Machine-learning estimates, not calculations

Task: estimate the ML-r2SCAN+rVV10 result for Pb(001)/VN(001) (remark: this method has passed no lab check, and failed one on pairs that react).
Answer: work of separation 0.82 J/m²

Q: What does ML-r2SCAN+rVV10 give for a CsCl-type PrHg(110)/cementite-type Cr3C(001) junction?
A: The work of separation is 3.11 J/m².

Task: estimate the ML-r2SCAN+rVV10 result for P6/mmm SrAg5(0001) on Cmcm MgTi2O5(001) (remark: this method failed a lab check: work of separation).
Answer: work of separation 1.11 J/m²

Q: What does ML-r2SCAN+rVV10 give for a cubic RuAl(100)/orthorhombic Cu2GeTe3(010) junction?
A: The work of separation is 2.97 J/m².

Q: What does ML-r2SCAN+rVV10 give for a cubic YMg(100)/cubic ZrMo2(111) junction?
A: The work of separation is 3.18 J/m².

Q: What does ML-r2SCAN+rVV10 give for Ni(001) on Ta2Si(101) (CuAl2 structure) (remark: this method has passed no lab check, and failed one on pairs that react)?
A: The work of separation is 4.86 J/m².

Task: estimate the ML-r2SCAN+rVV10 result for CuPd(110)/N-terminated Ta2N(11−21) (remark: this method has passed no lab check, and failed one on pairs that react).
Answer: work of separation 2.63 J/m²

Q: What does ML-r2SCAN+rVV10 give for a bcc W(110)/monoclinic YNbO4(010) junction (remark: this method failed a lab check: work of separation)?
A: The work of separation is 1.43 J/m².

Task: estimate the ML-r2SCAN+rVV10 result for a cubic ScPd3(111)/hexagonal Co(0001) junction.
Answer: work of separation 3.33 J/m²

Q: What does ML-r2SCAN+rVV10 give for a trigonal SrSb2O6(10-12)/CsCl-type TlCl(100) junction?
A: The work of separation is 0.45 J/m².

Q: What does ML-r2SCAN+rVV10 give for a cubic Ir(111)/orthorhombic Ag2BaSnS4(001) junction (remark: this method failed a lab check: work of separation)?
A: The work of separation is 1.94 J/m².

Q: What does ML-r2SCAN+rVV10 give for Imma BaAg2(011) on Fm-3m Ba2MgWO6(111) (remark: this method failed a lab check: work of separation)?
A: The work of separation is 1.41 J/m².